# Machine-learning estimates for real and hypothetical materials (not first-principles results)

When the HgNbAg₂O₄(111̄) surface (space group P2/m, #10) (from the bulk band edges) is calculated with ML-r2SCAN, the ionization potential (IP) is 5.71 eV. We ran ML-HSE06 on the NaYO₂(101̄7) surface (space group R3̄m, #166) (from the bulk band edges) and found that its ionization potential (IP) is 5.38 eV. We ran ML-HSE06 on the (010) surface of TcCd11As24 (space group C222) (from the bulk band edges) and found that its ionization potential (IP) is 4.89 eV. When the Sr₂WO₅(101) surface (space group Pnma, #62) (from the bulk band edges) is calculated with ML-HSE06, the ionization potential (IP) is 6.14 eV. When the GaAs(101̄0) surface (space group P6₃mc, #186) (from the bulk band edges) is calculated with ML-HSE06, the ionization potential (IP) is 5.18 eV. We ran ML-HSE06 on the Rb₅CuAs₂(101̄3) surface (space group P6₃/mmc, #194) (from the bulk band edges) and found that its ionization potential (IP) is 2.00 eV. When the (010) surface of Nd6Ge4C9N20 (space group C2/m) (from the bulk band edges) is calculated with ML-HSE06 (remark: 4f levels left out), the ionization potential (IP) is 5.66 eV. We ran ML-HSE06 on the (110) surface of BeSiSb2 (space group I-42d) (from the bulk band edges) and found that its ionization potential (IP) is 4.96 eV.